Formula	Symmetry	Method	States at Fermi level [per eV per atom]
H9Mg3Rh2	P-3m1	ML-r²SCAN	0.10
As4Hf3Ni4	Pm	ML-r²SCAN	0.14
Al9Ba2Fe4Ga9	Ama2	ML-r²SCAN	0.26
GdMn6Nb3Pt15V	Pmmm	ML-r²SCAN	0.44